Estimates for ideal, clean interfaces

When P63/mmc Cd(0001) on I41/amd MoB(001) is calculated with estimated r2SCAN+rVV10, the interface separation energy is 1.9 J/m². When a K2PtCl6(100) [Fm-3m]/InI(010) [Cmcm] junction is calculated with estimated r2SCAN+rVV10, the interface separation energy is 0.21 J/m². When Pnma Ru2Si(010) on Fm-3m LaMg3(110) is calculated with estimated r2SCAN+rVV10, the interface separation energy is 3.17 J/m². When P63/mmc Ti3Al(20-21) on P-6m2 MoC(11-20) is calculated with estimated r2SCAN+rVV10, the interface separation energy is 5.29 J/m². We ran estimated r2SCAN+rVV10 on a MgTi2O5(001) [Cmcm]/RuP2(010) [Pnnm] junction and found that its interface separation energy is 0.86 J/m². We ran estimated r2SCAN+rVV10 on a TiSi2(001) [Fddd]/TaP(001) [I4_1md] junction and found that its interface separation energy is 4.6 J/m². When a LaSb(100) [Fm-3m]/BaNiF6(11-20) [R-3m] junction is calculated with estimated r2SCAN+rVV10 (remark: this method failed a lab check: work of separation), the interface separation energy is 2.7 J/m². We ran estimated r2SCAN+rVV10 on a Co2MnSi(111) [Fm-3m]/Fe3C(010) [Pnma] junction and found that its interface separation energy is 4.78 J/m².